Formula	Theory	Remark	Threshold voltage shift ΔVth [V]
amorphous SiO₂/HfO₂ stack with an oxide layer whose cations are 75% dysprosium and 25% boron	ML-DFT-r2SCAN	a learned potential made the glass; this method failed a lab check; the HfO2 is largely crystalline	-0.310
amorphous SiO2/HfO2 with an oxide layer of 75% Pm and 25% Mg	ML-DFT-r2SCAN	a learned potential made the glass; this method failed a lab check; the HfO2 is largely crystalline	-0.521
amorphous SiO2/HfO2 with an oxide layer of 50% Sc and 50% Ti	ML-DFT-r2SCAN	a learned potential made the glass; this method failed a lab check; the HfO2 is largely crystalline	-0.070
amorphous SiO2/HfO2 with an oxide layer of 50% Pa and 50% Ti, at 3.6×10¹⁴ cations/cm²	ML-DFT-r2SCAN	a learned potential made the glass; this method failed a lab check; the HfO2 is largely crystalline	-0.150
amorphous SiO₂/HfO₂ stack with an oxide layer whose cations are 75% carbon and 25% boron	ML-DFT-r2SCAN	a learned potential made the glass; this method failed a lab check; the HfO2 is largely crystalline	-0.520
amorphous SiO₂/HfO₂ stack with an oxide layer whose cations are 50% cerium and 50% vanadium	ML-DFT-r2SCAN	a learned potential made the glass; this method failed a lab check; the HfO2 is largely crystalline	-0.439
amorphous SiO2/HfO2 with an oxide layer of 75% Ba and 25% Tl	ML-DFT-r2SCAN	a learned potential made the glass; this method failed a lab check; the HfO2 is largely crystalline	-1.325
amorphous SiO₂/HfO₂ stack with an oxide layer whose cations are 50% gadolinium and 50% titanium	ML-DFT-r2SCAN	a learned potential made the glass; this method failed a lab check; the HfO2 is largely crystalline	-0.221